Estimated by a model fitted to DFT

* Os(0001) on Ca-ended CaTiO3(010) (orthorhombic perovskite structure): ML-estimated r²SCAN+rVV10 (remark: this method failed a lab check: a work of adhesion's change between two substrates) work of separation 0.95 J m-2